# ML estimates for materials that may not exist (not calculations)

- VAl₂Te₄ (space group Cmmm, orthorhombic): ML-r²SCAN+rVV10 and r²SCAN frequency ω of the strongest infrared-active mode 264 cm⁻¹
- Mg₃Mn₃P₄O₁₆ (space group Pa3̄, cubic): ML-r²SCAN+U and HSE06 frequency ω of the strongest infrared-active mode 1017 cm⁻¹
- CaMg2P2 (space group P-3m1): ML-DFT-r2SCAN frequency ω of the strongest infrared-active mode 321 cm⁻¹
- MoMg₅Ca₂O₁₂ (space group C2/c, monoclinic): ML-r²SCAN+U frequency ω of the strongest infrared-active mode 498 cm⁻¹